# Properties predicted by machine learning for real and hypothetical materials (not first-principles results)

Cs3InSb2 in #72 / ML-r2SCAN and r2SCAN+rVV10 / highest polar LO phonon frequency: 152 cm^-1
CoF4K in #14 / ML-r2SCAN+U and HSE06 / highest polar LO phonon frequency: 658 cm^-1
KSeCO in P21/c / ML-r2SCAN and r2SCAN+rVV10 / highest polar LO phonon frequency: 1783 cm^-1
MgN3 in #2 / ML-DFT (r2SCAN) / highest polar LO phonon frequency: 1912 cm^-1
KLuO8Se2 in #15 / ML-DFT (r2SCAN) / highest polar LO phonon frequency: 985 cm^-1
Ba8Bi5Br in #82 / ML-r2SCAN+rVV10 and r2SCAN / highest polar LO phonon frequency: 126 cm^-1
Na6O6Te in #14 / ML-r2SCAN and HSE06 / highest polar LO phonon frequency: 679 cm^-1
Na3GaF6 in P21/c / ML-DFT (r2SCAN) / highest polar LO phonon frequency: 567 cm^-1
F6NiPbRb in #163 / ML-r2SCAN+U and PBEsol+U / highest polar LO phonon frequency: 435 cm^-1
MgO12Si4W2 in #5 / ML-r2SCAN+U and HSE06 / highest polar LO phonon frequency: 1194 cm^-1
Bi2O4Sr in #63 / ML-DFT (r2SCAN) / highest polar LO phonon frequency: 558 cm^-1
Cs3O6PaPb2 in #164 / ML-DFT (r2SCAN) / highest polar LO phonon frequency: 663 cm^-1